Calculated results with some random noise added

monoclinic HfO2 [P21/c], Ba on Hf's site next to Sr on Hf's site
functional: approximate HSE06 hybrid DFT
binding energy (positive if they attract) (Ba_Hf(-2) + Sr_Hf(-2) → Ba_Hf–Sr_Hf(-4)): -0.34 eV